# Machine-learning estimates for real and hypothetical materials

ML-r²SCAN+rVV10 with HSE06 band edges run on TiN(001)/SrF2(110) finished: Schottky barrier to the conduction band = 2.10 eV
ML-r²SCAN+rVV10 with HSE06 band edges run on CoAl(110)/HfSiO4(101) finished: Schottky barrier to the conduction band = 3.48 eV
ML-r²SCAN+rVV10 with HSE06 band edges run on Ir(111)/ZnF2(110) finished: Schottky barrier to the conduction band = 2.04 eV
ML-r²SCAN+rVV10 with HSE06 band edges run on In(101)/LiYF4(112) finished: Schottky barrier to the conduction band = 3.64 eV
ML-r²SCAN+rVV10 with HSE06 band edges run on Co(0001)/Sn-terminated SrSnO3(010) finished: Schottky barrier to the conduction band = 0.92 eV
ML-r²SCAN+rVV10 with HSE06 band edges run on Al3Sc(111)/YOF(0001) finished: Schottky barrier to the conduction band = 2.32 eV
ML-r²SCAN+rVV10 with HSE06 band edges run on Ca(111)/Sn-terminated CaSnO3(010) finished: Schottky barrier to the conduction band = 0.27 eV
ML-r²SCAN+rVV10 with HSE06 band edges run on Be(0001)/tetragonal zirconia-type ZrO2(101) finished: Schottky barrier to the conduction band = 1.59 eV
ML-r²SCAN+rVV10 with HSE06 band edges run on Cd(0001)/ScPO4(100) finished: Schottky barrier to the conduction band = 1.57 eV
ML-r²SCAN+rVV10 with HSE06 band edges run on Nb(110) on PbF2(111) (fluorite structure) finished: Schottky barrier to the conduction band = 2.18 eV
ML-r²SCAN+rVV10 with HSE06 band edges run on Cd(0001)/WO3(010) finished: Schottky barrier to the conduction band = 0.10 eV
ML-r²SCAN+rVV10 with HSE06 band edges run on Mo(110) on Ta2O5(100) (B-type pentoxide structure) finished: Schottky barrier to the conduction band = 1.03 eV
ML-r²SCAN+rVV10 with HSE06 band edges run on Rh(001)/BaO(110) finished: Schottky barrier to the conduction band = 1.01 eV
ML-r²SCAN+rVV10 with HSE06 band edges run on CuZn(110)/ZnAl2O4(001) finished: Schottky barrier to the conduction band = 2.65 eV
ML-r²SCAN+rVV10 with HSE06 band edges run on Na(110)/Li2CO3(001) finished: Schottky barrier to the conduction band = 1.70 eV
ML-r²SCAN+rVV10 with HSE06 band edges run on Pd(111)/BeO(10−10) finished: Schottky barrier to the conduction band = 5.91 eV